A fitted model's guesses for materials that may not exist.

ML-r²SCAN run on ordered Sr0.5Ca0.5Ga2S4 (space group Imm2) finished: modulus of rigidity = 22.4 GPa
ML-r2SCAN+U run on rubidium lead oxide Rb7Pb4O12 (space group Immm) finished: hole effective mass m_h* = 5.6 m0
ML-HSE06 with spin–orbit coupling run on Al0.125In0.875As/In0.1875Al0.8125As0.1875Sb0.8125 heterojunction, (001) orientation, at the in-plane lattice constant of InAs (remark: this method failed a lab check) finished: valence band offset (In0.875Al0.125As relative to In0.1875Al0.8125As0.1875Sb0.8125) = -0.27 eV
ML-r²SCAN run on Ge3S10C (010) surface (space group Cm) finished: VBM depth below vacuum = 5.82 eV
ML-r2SCAN+rVV10 run on 2L-Cr3Se4 (remark: this method failed a lab check) finished: separation energy per unit area = 0.368 J/m²
ML-r²SCAN run on La (space group P6_3/mmc), Fe at infinite dilution finished: ΔH_sol (elemental solute reference) = 1.13 eV
ML-r²SCAN run on Fe4CoIr5 intermetallic (space group Pmmm), (010) slab finished: work function φ = 4.91 eV
ML-r2SCAN+rVV10 run on Nb2SeS2 (space group P1) finished: ΔE_f = -1.22 eV atom⁻¹
ML-r2SCAN with HSE06 band edges run on TiOs on 4H-SiC(000-1) (remark: this method failed a lab check) finished: E_c − E_F at the interface = 1.71 eV
ML-r²SCAN run on RaAl2GeS6 (space group P1) finished: ΔE_f = -1.32 eV atom⁻¹
ML-r2SCAN with hybrid band edges run on a-Hf0.8Si0.2O1.2 on a ML WSe2 substrate (remark: a learned potential made the glass; this method failed a lab check) finished: conduction band offset (Hf0.8Si0.2O1.2 relative to WSe2) = 1.69 eV
an ML model of the study of a defect (r2SCAN+rVV10, against HSE06's band edges) run on lead sulfide PbS (space group Fm-3m), P(i) defect (remark: further charges may be stable) finished: defect formation energy at mid-gap under the most favorable growth conditions = 2.36 eV
ML-HSE run on non-crystalline silicon magnesium oxynitride (Si0.52Mg0.48O1.262N0.172) (remark: a learned potential made the glass) finished: estimated energy gap including band tails = 4.55 eV
ML-r2SCAN+rVV10 run on 2L-TaIrTe4 (remark: this method failed a lab check) finished: separation energy per unit area = 0.353 J/m²
ML-r2SCAN, quasi-harmonic to first order run on Sc7TaB16 (space group P6/mmm) finished: average linear CTE at 300 K (r2SCAN) = 5.9 ppm/°C
ML-r2SCAN+rVV10 with HSE06 band edges run on Mo(100) [Im-3m]/RbCl(110) [Fm-3m] interface (remark: this method failed a lab check) finished: E_c − E_F at the interface = 1.13 eV
ML-r2SCAN+rVV10 run on non-crystalline ZrSiTiOx (Zr:Si:Ti = 68:16:16) (remark: a learned potential made the glass) finished: density = 4.76 g cm⁻³
ML-r2SCAN+U, with HSE06's ε∞ run on CaCuGe2O6 (space group C2/c) finished: static dielectric constant = 9.6
ML-r²SCAN run on Si(111) with a CoAl overlayer, with Mo segregation finished: areal energy density of the interface = 0.68 J/m²
ML-r²SCAN run on Sr3MgZr4(AsO4)8 (space group Cm) finished: electron band mass = 1.24 m0
ML-r²SCAN run on Ni9In7Si2 (space group P-62m) finished: room-temperature resistivity = 10.0 μΩ-cm
ML-r2SCAN+rVV10 run on monolayer PtSe2 on PtTe finished: unrelaxed separation energy per unit area = 0.35 J/m²
ML-r²SCAN run on iron nickel germanide Fe2Ni6Ge (space group Pmn2_1) finished: bare plasma frequency ω_pl = 4.02 eV
ML-r²SCAN run on PtAg6 (space group R-3m) finished: estimated band gap E_g = 0.00 eV
ML-r2SCAN+rVV10 run on cesium hafnium platinum sulfide Cs4HfPtS5 (space group Pnma) finished: K_0 = 20.1 GPa
ML-r²SCAN run on SrCuSb2O5 (0001) surface (space group P-31m) finished: work function φ = 3.89 eV
ML-r2SCAN+rVV10 with HSE06 band edges run on KAuO2(001) [Pmmm] grown on CdCN2(11-20) [R-3m] finished: valence band offset (KAuO2 relative to CdCN2) = 0.25 eV
ML-r2SCAN+rVV10 with HSE06 band edges run on PrBr3(10-10) [P6_3/m] grown on AgYTe2(100) [P-42_1m], coincidence cell 2 (remark: 4f levels left out) finished: valence band offset (PrBr3 relative to AgYTe2) = -2.03 eV
ML-r2SCAN+rVV10 run on In2ThSe3 (space group P21/m) finished: K_0 = 23.6 GPa
ML-r²SCAN run on lithium calcium arsenide Li4CaAs2 (space group I4_1/amd) finished: electron band mass = 0.44 m0
ML-r²SCAN run on scandium titanium arsenide ScTiAs2 (space group R-3m) (remark: without LO-TO splitting) finished: highest optical phonon frequency at Γ = 293 cm^-1
ML-r²SCAN run on Sc5OsZn4 (space group P4/mmm) finished: K_0 = 95 GPa